Learned estimates of DFT results for real and hypothetical materials

| Formula | Theory | Remark | Work of separation per unit area [J/m²] |
|---|---|---|---|
| VB (010) [Cmcm] grown on NiF2 (100) [P42/mnm] | ML-r2SCAN+rVV10 | this method failed a lab check | 2.3 |
| Si2N2O (100) [Cmc21] grown on CaF2 (110) [Fm-3m] | ML-r2SCAN+rVV10 | this method failed a lab check | 1.3 |
| Sb2Se3 (100) [Pnma] grown on Al2TiO5 (010) [Cmcm] | ML-r2SCAN+rVV10 | this method failed a lab check | 0.3 |
| F-43m ZnTe(110) on P63mc ZnO(10-10) | ML-r2SCAN+rVV10 | this method failed a lab check | 0.6 |
| ZnSiO3 (100) [C2/c] grown on KLuS2 (10-11) [R-3m] | ML-r2SCAN+rVV10 | this method failed a lab check | 1.2 |
| Fm-3m PtIn2(111) on Pnma SnSe(100) | ML-r2SCAN+rVV10 | this method failed a lab check | 0.6 |
| Cu3NbSe4 (100) [P-43m] grown on Cs2S (100) [Pnma] | ML-r2SCAN+rVV10 | this method failed a lab check | 0.8 |
| Cu2ZnSnSe4 (100) [I-4] grown on WSe2 (0001) [P63/mmc] | ML-r2SCAN+rVV10 | this method failed a lab check | 0.2 |